Estimated by a model fitted to DFT

Crystal	Method	Remark	Result
film of trigonal Co2AlSi2(0001) on monoclinic In2Si2O7(010)	ML-estimated r²SCAN+rVV10	this method failed a lab check: work of separation	ideal work of separation (W_sep) 1.92 J/m²
film of tetragonal MnGa(001) on rhombohedral Sr2NI(10-11)	ML-estimated r²SCAN+rVV10	this method failed a lab check: work of separation	ideal work of separation (W_sep) 0.77 J/m²
film of monoclinic Zn3Mo2O9(001) on orthorhombic Ag2BaSnSe4(001)	ML-estimated r²SCAN+rVV10	-	ideal work of separation (W_sep) 1.11 J/m²
Fd-3m YIr2(100) on Im-3m Mo(100)	ML-estimated r²SCAN+rVV10	-	ideal work of separation (W_sep) 4.55 J/m²
film of tetragonal Cr5B3(101) on trigonal SnS2(0001)	ML-estimated r²SCAN+rVV10	this method failed a lab check: work of separation	ideal work of separation (W_sep) 3.2 J/m²
film of cubic Co2FeAl(111) on cubic TbHg(100)	ML-estimated r²SCAN+rVV10	-	ideal work of separation (W_sep) 3.76 J/m²
P63/mmc PtSb(10-10) on P-3m1 CaCd2P2(10-11)	ML-estimated r²SCAN+rVV10	this method failed a lab check: work of separation	ideal work of separation (W_sep) 0.79 J/m²
CuZn(110) coating on In2O3(110) (bixbyite structure)	ML-estimated r²SCAN+rVV10	this method failed a lab check: a work of adhesion's change between two substrates	separation work 1.57 J/m²